SrCa4S5 (C2/m, No. 12), calcium–strontium anti-site defect pair, charge: 0 by ML-r2SCAN+rVV10 → energy to exchange two nearby atoms 0.02 eV
LaGaAl3 (I4mm, No. 107), aluminum–gallium anti-site defect pair, charge: 0 by ML-r2SCAN meta-GGA → energy to exchange two nearby atoms 0.22 eV
RbBaTaSe4 (P2_1/m, No. 11), rubidium–barium anti-site defect pair, charge: 0 by ML-r2SCAN+rVV10 → energy to exchange two nearby atoms 0.63 eV
Ti8TaNb2 (C2), Nb and Ti on each other's sites, charge: 0 by ML-r2SCAN meta-GGA → energy to exchange two nearby atoms -0.16 eV
Ca2Pd3Sn (R-3m), Sn and Pd on each other's sites, charge: 0 by ML-r2SCAN meta-GGA → energy to exchange two nearby atoms 1.16 eV
CaBi3 (Pm-3m, No. 221), bismuth–calcium anti-site defect pair, charge: 0 by ML-r2SCAN+rVV10 → energy to exchange two nearby atoms 1.60 eV
HfAu3 (Pm-3m, No. 221), gold–hafnium anti-site defect pair, charge: 0 by ML-r2SCAN meta-GGA → energy to exchange two nearby atoms 1.39 eV
Sr3In4Ga2As6 (P2/m, No. 10), strontium–indium anti-site defect pair, charge: 0 by ML-r2SCAN+rVV10 → energy to exchange two nearby atoms 1.83 eV
MgTi4SeS7 (R-3m, No. 166), titanium–sulfur anti-site defect pair, charge: 0 by ML-r2SCAN meta-GGA → energy to exchange two nearby atoms 5.75 eV
CuRuF7 (P2_1/c, No. 14), copper–ruthenium anti-site defect pair, charge: 0 by ML-r2SCAN+rVV10 → energy to exchange two nearby atoms 2.08 eV
Zn4Se3O (P-43m, No. 215), oxygen–selenium anti-site defect pair, charge: 0 by ML-r2SCAN meta-GGA → energy to exchange two nearby atoms -0.15 eV
SnNbF6 (C2/m, No. 12), niobium–tin anti-site defect pair, charge: 0 by ML-r2SCAN+rVV10 → energy to exchange two nearby atoms 2.13 eV
TaPd7 (P-6m2, No. 187), palladium–tantalum anti-site defect pair, charge: 0 by ML-r2SCAN meta-GGA → energy to exchange two nearby atoms 1.11 eV
Fe3Rh4Al (P4/mmm, No. 123), rhodium–iron anti-site defect pair, charge: 0 by ML-r2SCAN meta-GGA → energy to exchange two nearby atoms 0.48 eV
SrMgGeO4 (Pnma, No. 62), strontium–magnesium anti-site defect pair, charge: 0 by ML-r2SCAN meta-GGA → energy to exchange two nearby atoms 1.69 eV
BiAlO3 (Pna21), Al and Bi on each other's sites, charge: 0 by ML-r2SCAN meta-GGA → energy to exchange two nearby atoms 3.59 eV
Sr2IrSi3 (Fmmm), Si and Ir on each other's sites, charge: 0 by ML-r2SCAN meta-GGA → energy to exchange two nearby atoms 1.17 eV
HfZr2C3 (Pmmn, No. 59), carbon–zirconium anti-site defect pair, charge: 0 by ML-r2SCAN meta-GGA → energy to exchange two nearby atoms 12.95 eV
MAX-phase V2GaN, gallium–vanadium anti-site defect pair, charge: 0 by ML-r2SCAN meta-GGA → energy to exchange two nearby atoms 3.14 eV
HfTiS4 (P-1, No. 2), hafnium–titanium anti-site defect pair, charge: 0 by ML-r2SCAN meta-GGA → energy to exchange two nearby atoms -0.06 eV
TiFe6Ge4 (R-3m, No. 166), iron–germanium anti-site defect pair, charge: 0 by ML-r2SCAN meta-GGA → energy to exchange two nearby atoms 1.87 eV
Si3ZrO8 (P1, No. 1), silicon–zirconium anti-site defect pair, charge: 0 by ML-r2SCAN meta-GGA → energy to exchange two nearby atoms 3.29 eV
SrB2 (strontium diboride) (C2/c, No. 15), strontium–boron anti-site defect pair, charge: 0 by ML-r2SCAN meta-GGA → energy to exchange two nearby atoms 6.06 eV
Y8Co9Pt9Rh6 (Pm-3m, No. 221), yttrium–platinum anti-site defect pair, charge: 0 by ML-r2SCAN meta-GGA → energy to exchange two nearby atoms 2.31 eV
Y2V4Ga3C3 (C2/c, No. 15), gallium–carbon anti-site defect pair, charge: 0 by ML-r2SCAN meta-GGA → energy to exchange two nearby atoms 2.61 eV
ZnTe (zinc telluride) (F-43m, No. 216), zinc–tellurium anti-site defect pair, charge: 0 by ML-r2SCAN+rVV10 → energy to exchange two nearby atoms 6.21 eV
PbIn3Se4 (Cmmm, No. 65), lead–indium anti-site defect pair, charge: 0 by ML-r2SCAN+rVV10 → energy to exchange two nearby atoms -0.11 eV
In6Sb3AsP2 (P-43m, No. 215), antimony–indium anti-site defect pair, charge: 0 by ML-r2SCAN+rVV10 → energy to exchange two nearby atoms 1.87 eV
BaSr2Pt2 (P4/mbm), Ba and Pt on each other's sites, charge: 0 by ML-r2SCAN meta-GGA → energy to exchange two nearby atoms 3.53 eV
WNiP2 (P6_3/mmc, No. 194), nickel–tungsten anti-site defect pair, charge: 0 by ML-r2SCAN meta-GGA → energy to exchange two nearby atoms 3.72 eV
BaCu3Zn (P21/m), Ba and Cu on each other's sites, charge: 0 by ML-r2SCAN meta-GGA → energy to exchange two nearby atoms 2.64 eV
YAgInSn (Pmmm, No. 47), yttrium–indium anti-site defect pair, charge: 0 by ML-r2SCAN meta-GGA → energy to exchange two nearby atoms 1.46 eV